Surrogate-model predictions

crystal, theory, remark, interface separation energy [J/m2]
tetragonal MoSi₂(101) deposited on cubic Mg₂Sn(111), ML-r²SCAN+rVV10, this method failed a lab check: work of separation, 1.58
TiSi₂(001) [Cmcm] deposited on orthorhombic Ag₂BaSnS₄(001), ML-r²SCAN+rVV10, this method failed a lab check: work of separation, 1.17